{"formula": "YCu2O4", "sg": "I4_1/a, #88", "xc": "ML-r2SCAN shifted to the HSE06 gap", "refractive index at 589 nm (E ⊥ c)": 3.11}
{"formula": "Sr3NiPtSe6", "sg": "I4mm, #107", "xc": "ML-r2SCAN+U shifted to the HSE06 gap", "refractive index at 589 nm (E ⊥ c)": 3.22}
{"formula": "SiTeSe", "sg": "I41/acd", "xc": "ML-r2SCAN+rVV10 shifted to the HSE06 gap", "refractive index at 589 nm (E ⊥ c)": 2.73}
{"formula": "bismuth selenide iodide", "sg": "P3m1, #156", "xc": "ML-r2SCAN+rVV10 shifted to the HSE06 gap", "refractive index at 589 nm (E ⊥ c)": 3.93}
{"formula": "AgCd2GaS4", "sg": "I-42m, #121", "xc": "ML-r2SCAN+rVV10 shifted to the HSE06 gap", "refractive index at 589 nm (E ⊥ c)": 2.55}
{"formula": "RbCoZnH6", "sg": "P312, #149", "xc": "ML-r2SCAN shifted to the HSE06 gap", "refractive index at 589 nm (E ⊥ c)": 1.92}
{"formula": "PbBi4S7", "sg": "P-3m1, #164", "xc": "ML-r2SCAN+rVV10 shifted to the HSE06 gap", "refractive index at 589 nm (E ⊥ c)": 4.61}
{"formula": "ordered Cs0.5Rb0.5PbCl3", "sg": "R3, #146", "xc": "ML-r2SCAN shifted to the HSE06 gap+SOC", "refractive index at 589 nm (E ⊥ c)": 2.06}
{"formula": "In2Co3H4F9", "sg": "I-4, #82", "xc": "ML-r2SCAN+U+rVV10 shifted to the HSE06 gap", "refractive index at 589 nm (E ⊥ c)": 1.68}
{"formula": "LaPdIrO6", "sg": "P312, #149", "xc": "ML-r2SCAN+U shifted to the HSE06 gap", "refractive index at 589 nm (E ⊥ c)": 2.79}
{"formula": "Ag2Ta2(P2O7)3", "sg": "P6_3/m, #176", "xc": "ML-r2SCAN shifted to the HSE06 gap", "refractive index at 589 nm (E ⊥ c)": 1.73}
{"formula": "K3MoO4Cl", "sg": "P4/nmm, #129", "xc": "ML-r2SCAN shifted to the HSE06 gap", "refractive index at 589 nm (E ⊥ c)": 1.71}
{"formula": "GdNVO6", "sg": "P4_2nm, #102", "xc": "ML-r2SCAN+U shifted to the HSE06 gap", "refractive index at 589 nm (E ⊥ c)": 2.15}
{"formula": "Na2IF", "sg": "P4/nmm, #129", "xc": "ML-r2SCAN shifted to the HSE06 gap+SOC", "refractive index at 589 nm (E ⊥ c)": 1.75}
{"formula": "potassium tetrafluoridobromate(III)", "sg": "I4/mcm, #140", "xc": "ML-r2SCAN shifted to the HSE06 gap", "refractive index at 589 nm (E ⊥ c)": 1.57}
{"formula": "KPbTlI6", "sg": "P-31c, #163", "xc": "ML-r2SCAN shifted to the HSE06 gap+SOC", "refractive index at 589 nm (E ⊥ c)": 2.73}
{"formula": "TiNb(AsO4)3", "sg": "R3c", "xc": "ML-r2SCAN shifted to the HSE06 gap", "refractive index at 589 nm (E ⊥ c)": 1.90}
{"formula": "Ti11SnO24", "sg": "P-31m, #162", "xc": "ML-r2SCAN shifted to the HSE06 gap", "refractive index at 589 nm (E ⊥ c)": 2.52}
{"formula": "Na2AgMoCl6", "sg": "P-31c, #163", "xc": "ML-r2SCAN+rVV10 shifted to the HSE06 gap", "refractive index at 589 nm (E ⊥ c)": 1.89}
{"formula": "Ca3Fe2O6", "sg": "I4/mmm, #139", "xc": "ML-r2SCAN shifted to the HSE06 gap", "refractive index at 589 nm (E ⊥ c)": 2.11}
{"formula": "Cd2(BO3)Cl", "sg": "R-3c, #167", "xc": "ML-r2SCAN shifted to the HSE06 gap", "refractive index at 589 nm (E ⊥ c)": 1.82}
{"formula": "MgNiO2", "sg": "R-3m, #166", "xc": "ML-r2SCAN+U shifted to the HSE06 gap", "refractive index at 589 nm (E ⊥ c)": 1.93}
{"formula": "PbBiNpO6", "sg": "P4_2nm, #102", "xc": "ML-r2SCAN shifted to the HSE06 gap", "refractive index at 589 nm (E ⊥ c)": 2.49}
{"formula": "Rb8CoNiO8", "sg": "P42/nmc", "xc": "ML-r2SCAN+rVV10 shifted to the HSE06 gap", "refractive index at 589 nm (E ⊥ c)": 1.98}
{"formula": "Ca3BN3", "sg": "P4/mmm, #123", "xc": "ML-r2SCAN shifted to the HSE06 gap", "refractive index at 589 nm (E ⊥ c)": 2.29}
{"formula": "Pr2H2ICl3", "sg": "P3m1, #156", "xc": "ML-r2SCAN+rVV10 shifted to the HSE06 gap", "refractive index at 589 nm (E ⊥ c)": 2.16}
{"formula": "KMgHF2", "sg": "P4/mmm, #123", "xc": "ML-r2SCAN shifted to the HSE06 gap", "refractive index at 589 nm (E ⊥ c)": 1.51}
{"formula": "FrLiPbCl6", "sg": "P312, #149", "xc": "ML-r2SCAN+rVV10 shifted to the HSE06 gap", "refractive index at 589 nm (E ⊥ c)": 1.85}
{"formula": "Ag2As2(V2O7)3", "sg": "P6_3/m, #176", "xc": "ML-r2SCAN shifted to the HSE06 gap", "refractive index at 589 nm (E ⊥ c)": 2.24}
{"formula": "Ta2Mn3PtCl18", "sg": "R-3m, #166", "xc": "ML-r2SCAN shifted to the HSE06 gap", "refractive index at 589 nm (E ⊥ c)": 2.09}
{"formula": "SbTeBr", "sg": "P3m1, #156", "xc": "ML-r2SCAN+rVV10 shifted to the HSE06 gap", "refractive index at 589 nm (E ⊥ c)": 4.55}
{"formula": "SrCaPI", "sg": "R3m, #160", "xc": "ML-r2SCAN+rVV10 shifted to the HSE06 gap", "refractive index at 589 nm (E ⊥ c)": 2.59}